{"compound": "Ba2ZnGe2Te7", "space_group": "P42/m, tetragonal", "method": "ML-r²SCAN", "hole mass [m_e]": 0.72}
{"compound": "BaEr2NiO5", "space_group": "Immm, orthorhombic", "method": "ML-r2SCAN+U", "hole mass [m_e]": 1.49}